Output of a DFT surrogate for possibly hypothetical materials (not first-principles results).

At the ML-r2SCAN+rVV10 level, orthorhombic Ag2SbTeSe2 (space group Cmc21) shows a C13 of 35 GPa.

According to ML-r2SCAN shifted to the HSE06 gap, tetragonal Mg(GaH4)2 (space group P42nm) has an α_direct at λ = 589 nm of 0.0 per μm.